Task: estimate the ML-r2SCAN result for BaZn2(CO3)2F2 (Cmcm).
Answer: density of states effective mass for electrons 0.66 m0

Task: estimate the ML-r2SCAN+rVV10 result for Ac2OBr3 (C2/m).
Answer: density of states effective mass for electrons 2.51 m0

Task: estimate the ML-r2SCAN+rVV10 result for ordered Zn0.5Cd0.5Se (Cm).
Answer: density of states effective mass for electrons 0.112 m0

Q: What does ML-r2SCAN give for CaSnHgGeF10 (P1)?
A: The density of states effective mass for electrons is 1.68 m0.

Q: What does ML-r2SCAN+rVV10 give for ZnBrN (Ima2)?
A: The density of states effective mass for electrons is 0.59 m0.

Q: What does ML-r2SCAN+rVV10 give for Bi2O2ICl (P4mm)?
A: The density of states effective mass for electrons is 0.39 m0.

Q: What does ML-r2SCAN give for ZnAlSbTe (R3m)?
A: The density of states effective mass for electrons is 0.226 m0.

Q: What does ML-r2SCAN+U give for CoFeVF6 (P42nm)?
A: The density of states effective mass for electrons is 18.3 m0.

Task: estimate the ML-r2SCAN result for SrLi2Ge4Se4S4 (C2/c).
Answer: density of states effective mass for electrons 1.35 m0

Task: estimate the ML-r2SCAN result for Zn3Al2S6 (C2).
Answer: density of states effective mass for electrons 0.258 m0

Q: What does ML-r2SCAN give for ordered Rb2Mg0.5Cd0.5Sn (C2/m)?
A: The density of states effective mass for electrons is 0.52 m0.

Task: estimate the ML-r2SCAN+rVV10 result for C3H8NNaO6S (P21/c).
Answer: density of states effective mass for electrons 8.4 m0